# Machine-learning estimates for possibly hypothetical materials

When a GaSb/GaAs1−xSbx (x = 0.9375) heterostructure, pseudomorphic on AlAs0.25Sb0.75(001) is calculated with ML-HSE06 + SOC (remark: this method failed a lab check), the conduction band lineup (GaAs0.0625Sb0.9375 measured from GaSb) is -0.10 eV.
When Li on Se's site in LiInSeS (I212121) is calculated with ML-HSE06 (remark: further charges may be stable), the (0/−) level relative to the valence band maximum is 2.29 eV.
When F-43m ZnSe(100) on Fd-3m Bi2Ru2O7(111) is calculated with ML-r2SCAN+rVV10 (remark: this method failed a lab check), the work per unit area to separate the interface into two free surfaces is 1.05 J/m^2.
When amorphous Si41In3Se56 is calculated with ML-r2SCAN+rVV10 (remark: a learned potential made the glass), the elastic modulus is 22.7 GPa.
When LaMgCu (P-62m) is calculated with ML-r2SCAN, the bulk modulus B is 50.7 GPa.
We ran ML-r2SCAN+rVV10 on Se24H40O6 (P-1) and found that its estimated E_gap is 1.63 eV.
We ran ML-HSE06 on Mg_In in silver indium disulfide (I-42d) (remark: further charges may be stable) and found that its (0/−) level relative to the valence band maximum is 0.04 eV.
We ran ML-r2SCAN on SrCa2WN4 (Pmn21) (remark: without LO-TO splitting) and found that its highest optical phonon frequency at Γ is 892 cm⁻¹.
When Rh (111) deposited on BaO (110) is calculated with ML-r2SCAN+rVV10 (remark: this method failed a lab check), the reversible work per unit area to separate the interface into two free surfaces is 1.33 J/m^2.
When a (201)-oriented titanium diphosphide surface (Pnma) is calculated with an ML model of the study of adsorption in HSE06 (starting from r2SCAN's structures), the E_ads of CO (HSE06) is -0.82 eV.
We ran ML-r2SCAN+rVV10 with HSE06 band edges on Li3P (10-10) [P6_3/mmc] contacted by RuB2 (110) [Pmmn], coincidence cell 4 (remark: this method failed a lab check) and found that its Schottky barrier Φ_n is 0.15 eV.
We ran ML-HSE06 on Ba3Hf4P4O21 (P3c1) and found that its estimated E_gap is 6.37 eV.